Estimated by a model fitted to DFT

indium monophosphide, sodium–cadmium complex (NaIn–CdIn) | ML-estimated HSE06 hybrid DFT (remark: shallow levels aren't counted) | transition level ε(1-/2-) measured from the VBM 0.52 eV